Properties predicted by machine learning for known or invented materials

When the LaRu<sub>2</sub>/6H-SiC (000-1) interface is calculated with ML-r2SCAN with HSE06 band edges (remark: this method failed a lab check), the Schottky barrier to the conduction band is 1.27 eV.
We ran ML-r2SCAN with HSE06 band edges on the ScAg/AlGaSb<sub>2</sub> (001) interface (remark: this method failed a lab check) and found that its Schottky barrier to the conduction band is 0.23 eV.
When the WRh<sub>3</sub>/ZnTe (001) interface is calculated with ML-r2SCAN with HSE06 band edges (remark: this method failed a lab check), the Schottky barrier to the conduction band is 1.54 eV.
When the Zr<sub>5</sub>Ge<sub>3</sub>/AlGaAs<sub>2</sub> (001) interface is calculated with ML-r2SCAN with HSE06 band edges (remark: this method failed a lab check), the Schottky barrier to the conduction band is 0.82 eV.
We ran ML-r2SCAN with HSE06 band edges on the Rh<sub>3</sub>Te<sub>2</sub>/Si (111) interface, with interfacial P (remark: this method failed a lab check) and found that its Schottky barrier to the conduction band is 0.48 eV.
When the WIr<sub>3</sub>/AlN (0001) interface is calculated with ML-r2SCAN with HSE06 band edges (remark: this method failed a lab check), the Schottky barrier to the conduction band is 3.35 eV.
We ran ML-r2SCAN with HSE06 band edges on the Zr<sub>3</sub>Si<sub>2</sub>/3C-SiC (001) interface (remark: this method failed a lab check) and found that its Schottky barrier to the conduction band is 0.41 eV.
When the ScGa<sub>3</sub>/ZnS (001) interface is calculated with ML-r2SCAN with HSE06 band edges (remark: this method failed a lab check), the Schottky barrier to the conduction band is 0.89 eV.
We ran ML-r2SCAN with HSE06 band edges on Ti3Ga on 4H-SiC(000-1) (remark: this method failed a lab check) and found that its Schottky barrier to the conduction band is 0.67 eV.
When Mo3Ge on Si(001), with segregated Bi is calculated with ML-r2SCAN with HSE06 band edges (remark: this method failed a lab check), the Schottky barrier to the conduction band is 0.46 eV.
We ran ML-r2SCAN with HSE06 band edges on the Hf<sub>5</sub>Si<sub>3</sub>/BAs (001) interface (remark: this method failed a lab check) and found that its Schottky barrier to the conduction band is 1.10 eV.
When the Sc<sub>5</sub>Si<sub>3</sub>/Si (001) interface, with interfacial Mo is calculated with ML-r2SCAN with HSE06 band edges (remark: this method failed a lab check), the Schottky barrier to the conduction band is 0.19 eV.